Surrogate-model predictions

| Formula | Method | Remark | Interfacial work of separation [J m-2] |
|---|---|---|---|
| Fm-3m VN(100) on P42/ncm AuI(001) | ML-r2SCAN+rVV10 | this method failed a lab check: work of separation | 0.46 |
| orthorhombic Cd₂GeAs₄(100)/hexagonal SrAgP(0001) interface | ML-r2SCAN+rVV10 | - | 1.06 |